Approximate values from a learned model for possibly hypothetical materials (not first-principles results).

When rhombohedral Ir3Hf2Si (R-3m) is calculated with ML-r2SCAN meta-GGA, the density of states at the Fermi level with spin-orbit coupling is 0.494 per eV per atom. When Ra2SiIrO6 (Fm-3m) is calculated with ML-r2SCAN meta-GGA, the density of states at the Fermi level with spin-orbit coupling is 0.364 per eV per atom. When SrRhPtGe2 (P4/nmm) is calculated with ML-r2SCAN meta-GGA, the density of states at the Fermi level with spin-orbit coupling is 0.401 per eV per atom. When orthorhombic In4Ca3As4 (Pmmm) is calculated with ML-r2SCAN meta-GGA, the density of states at the Fermi level with spin-orbit coupling is 0.110 per eV per atom.